{"formula": "calcium magnesium zinc fluoride (CaMgZnF6)", "sg": "P-31c", "case": "neutral vacant F site (Vac(F)), F-rich", "xc": "ML-DFT-r2SCAN", "net moment change [μB]": 1.0}